SrSnO3/LaAl0.5Sc0.5O3 heterojunction grown on CaZrO3(001) by an ML model of a dielectric-dependent hybrid + SOC (remark: this method failed a lab check) => valence band offset ΔEv (positive if lower in LaAl0.5Sc0.5O3) -0.69 eV
β-Ga2O3/β-Al1.5Ga0.5O3 heterojunction grown on β-Al1.5Ga0.5O3(010) by an ML model of a dielectric-dependent hybrid + SOC (remark: this method failed a lab check) => valence band offset ΔEv (positive if lower in β-Al1.5Ga0.5O3) 0.16 eV
AgNbO3/KNbO3 heterojunction grown on SrZrO3(001) by an ML model of a dielectric-dependent hybrid + SOC (remark: this method failed a lab check) => valence band offset ΔEv (positive if lower in KNbO3) 0.44 eV
KTaO3/KTa0.25Nb0.75O3 on K0.5Ag0.5NbO3(001) by an ML model of a dielectric-dependent hybrid + SOC (remark: this method failed a lab check) => valence band offset ΔEv (positive if lower in KTa0.25Nb0.75O3) -0.15 eV
β-Al0.5In0.5GaO3/β-Al0.75Ga1.25O3 on β-Al1.25Ga0.75O3(010) by an ML model of a dielectric-dependent hybrid + SOC (remark: this method failed a lab check) => valence band offset ΔEv (positive if lower in β-Al0.75Ga1.25O3) 0.29 eV
K0.5Na0.5TaO3/K0.5Na0.5Ta0.75Nb0.25O3 heterojunction grown on Ba0.5Sr0.5Sn0.25Ge0.75O3(001) by an ML model of a dielectric-dependent hybrid + SOC (remark: this method failed a lab check) => valence band offset ΔEv (positive if lower in K0.5Na0.5Ta0.75Nb0.25O3) -0.04 eV
CaTi0.5Ge0.5O3/KNbO3 heterojunction grown on LaAlO3(001) by an ML model of a dielectric-dependent hybrid + SOC (remark: this method failed a lab check) => valence band offset ΔEv (positive if lower in KNbO3) -0.26 eV
β-Al0.25Ga1.75O3/β-Ga2O3 heterojunction grown on β-Al1.5Ga0.5O3(−201) by an ML model of a dielectric-dependent hybrid + SOC (remark: this method failed a lab check) => valence band offset ΔEv (positive if lower in β-Ga2O3) -0.03 eV
LaLuO3/BaTiO3 heterojunction grown on PbHfO3(001) by an ML model of a dielectric-dependent hybrid + SOC (remark: this method failed a lab check) => valence band offset ΔEv (positive if lower in BaTiO3) -0.02 eV
SrTiO3/K0.5Na0.5Ta0.25Nb0.75O3 heterojunction grown on SrTiO3(001) by an ML model of a dielectric-dependent hybrid + SOC (remark: this method failed a lab check) => valence band offset ΔEv (positive if lower in K0.5Na0.5Ta0.25Nb0.75O3) 0.32 eV
LaGaO3/LaScO3 heterojunction grown on LaAlO3(001) by an ML model of a dielectric-dependent hybrid + SOC (remark: this method failed a lab check) => valence band offset ΔEv (positive if lower in LaScO3) -0.24 eV
La0.5Bi0.5ScO3/K0.5Na0.5SbO3 heterojunction grown on SrZrO3(001) by an ML model of a dielectric-dependent hybrid + SOC (remark: this method failed a lab check) => valence band offset ΔEv (positive if lower in K0.5Na0.5SbO3) 1.00 eV
K0.5Ag0.5NbO3/KTaO3 heterojunction grown on K0.5Na0.5Nb0.5Sb0.5O3(001) by an ML model of a dielectric-dependent hybrid + SOC (remark: this method failed a lab check) => valence band offset ΔEv (positive if lower in KTaO3) 0.58 eV
NaSbO3/La0.5Y0.5ScO3 on PbZrO3(001) by an ML model of a dielectric-dependent hybrid + SOC (remark: this method failed a lab check) => valence band offset ΔEv (positive if lower in La0.5Y0.5ScO3) -0.31 eV
β-Al0.75In0.5Ga0.75O3/β-AlIn0.5Ga0.5O3 heterojunction grown on β-Al0.25Ga1.75O3(001) by an ML model of a dielectric-dependent hybrid + SOC (remark: this method failed a lab check) => valence band offset ΔEv (positive if lower in β-AlIn0.5Ga0.5O3) 0.07 eV
NaTaO3/LaInO3 heterojunction grown on SrTiO3(001) by an ML model of a dielectric-dependent hybrid + SOC (remark: this method failed a lab check) => valence band offset ΔEv (positive if lower in LaInO3) -0.55 eV
Sr0.5Ca0.5TiO3/SrTiO3 on PrScO3(001) by an ML model of a dielectric-dependent hybrid + SOC (remark: this method failed a lab check) => valence band offset ΔEv (positive if lower in SrTiO3) -0.07 eV
NaNbO3/BiAl0.5Ga0.5O3 heterojunction grown on BiAlO3(001) by an ML model of a dielectric-dependent hybrid + SOC (remark: this method failed a lab check) => valence band offset ΔEv (positive if lower in BiAl0.5Ga0.5O3) -1.08 eV
NaSbO3/AgTa0.5Nb0.5O3 on KTaO3(001) by an ML model of a dielectric-dependent hybrid + SOC (remark: this method failed a lab check) => valence band offset ΔEv (positive if lower in AgTa0.5Nb0.5O3) -1.20 eV
β-In0.5Ga1.5O3/β-Al0.25In0.25Ga1.5O3 heterojunction grown on β-In0.25Ga1.75O3(−201) by an ML model of a dielectric-dependent hybrid + SOC (remark: this method failed a lab check) => valence band offset ΔEv (positive if lower in β-Al0.25In0.25Ga1.5O3) 0.15 eV
β-Al0.5In0.5GaO3/β-Ga2O3 on β-Al0.25In0.25Ga1.5O3(010) by an ML model of a dielectric-dependent hybrid + SOC (remark: this method failed a lab check) => valence band offset ΔEv (positive if lower in β-Ga2O3) 0.19 eV
Ba0.5Pb0.5Hf0.75Ti0.25O3/LaAl0.25Lu0.75O3 heterojunction grown on LaGaO3(001) by an ML model of a dielectric-dependent hybrid + SOC (remark: this method failed a lab check) => valence band offset ΔEv (positive if lower in LaAl0.25Lu0.75O3) 0.08 eV
Ba0.5Ca0.5Hf0.25Sn0.75O3/Sr0.5Pb0.5Hf0.75Sn0.25O3 heterojunction grown on Ca0.5Pb0.5HfO3(001) by an ML model of a dielectric-dependent hybrid + SOC (remark: this method failed a lab check) => valence band offset ΔEv (positive if lower in Sr0.5Pb0.5Hf0.75Sn0.25O3) -1.39 eV
BaZr0.5Sn0.5O3/SrZr0.75Ge0.25O3 heterojunction grown on SrTiO3(001) by an ML model of a dielectric-dependent hybrid + SOC (remark: this method failed a lab check) => valence band offset ΔEv (positive if lower in SrZr0.75Ge0.25O3) -0.10 eV
Ba0.5Pb0.5SnO3/SrTiO3 heterojunction grown on KNbO3(001) by an ML model of a dielectric-dependent hybrid + SOC (remark: this method failed a lab check) => valence band offset ΔEv (positive if lower in SrTiO3) -0.13 eV
β-Ga2O3/β-Al1.5Ga0.5O3 on β-Al1.25Ga0.75O3(−201) by an ML model of a dielectric-dependent hybrid + SOC (remark: this method failed a lab check) => valence band offset ΔEv (positive if lower in β-Al1.5Ga0.5O3) 0.42 eV
La0.5Bi0.5Al0.25Sc0.75O3/KNbO3 heterojunction grown on LSAT(001) by an ML model of a dielectric-dependent hybrid + SOC (remark: this method failed a lab check) => valence band offset ΔEv (positive if lower in KNbO3) 1.10 eV
PbZrO3/KTaO3 heterojunction grown on PbHf0.25Sn0.75O3(001) by an ML model of a dielectric-dependent hybrid + SOC (remark: this method failed a lab check) => valence band offset ΔEv (positive if lower in KTaO3) 0.75 eV
β-Al0.75In0.5Ga0.75O3/β-Al1.25In0.5Ga0.25O3 heterojunction grown on β-Ga2O3(001) by an ML model of a dielectric-dependent hybrid + SOC (remark: this method failed a lab check) => valence band offset ΔEv (positive if lower in β-Al1.25In0.5Ga0.25O3) 0.22 eV
BaZr0.75Ti0.25O3/KTaO3 on SrHfO3(001) by an ML model of a dielectric-dependent hybrid + SOC (remark: this method failed a lab check) => valence band offset ΔEv (positive if lower in KTaO3) -0.23 eV
La0.5Y0.5AlO3/KTa0.5Nb0.5O3 heterojunction grown on CaZrO3(001) by an ML model of a dielectric-dependent hybrid + SOC (remark: this method failed a lab check) => valence band offset ΔEv (positive if lower in KTa0.5Nb0.5O3) -0.15 eV
K0.5Na0.5TaO3/BaSn0.5Ge0.5O3 heterojunction grown on KNb0.5Sb0.5O3(001) by an ML model of a dielectric-dependent hybrid + SOC (remark: this method failed a lab check) => valence band offset ΔEv (positive if lower in BaSn0.5Ge0.5O3) -0.08 eV